Machine-learning estimates, not calculations

[estimated r2SCAN+rVV10] Nb5Ge3(110) deposited on CoAl(110): ideal work of separation (W_sep) = 3.7 J m⁻²
[estimated r2SCAN+rVV10] Li2S(111) deposited on Ac2O3(01-11): ideal work of separation (W_sep) = 0.9 J m⁻²
[estimated r2SCAN+rVV10] SrZn2P2(0001) deposited on Li2Te(111): ideal work of separation (W_sep) = 0.6 J m⁻²
[estimated r2SCAN+rVV10] Zr2Si(101) deposited on V(110): ideal work of separation (W_sep) = 3.8 J m⁻²
[estimated r2SCAN+rVV10] ScSi(111) deposited on RbTbSe2(10-11) (remark: this method failed a lab check: work of separation): ideal work of separation (W_sep) = 0.6 J m⁻²
[estimated r2SCAN+rVV10] Cu(111) deposited on NdTe(100): ideal work of separation (W_sep) = 1.6 J m⁻²
[estimated r2SCAN+rVV10] YNi2(100) deposited on NbAs(001): ideal work of separation (W_sep) = 4.1 J m⁻²
[estimated r2SCAN+rVV10] Hf(0001) in contact with HfN(110) (remark: this method has passed no lab check, and failed one on pairs that react): separation work = 3.8 J m⁻²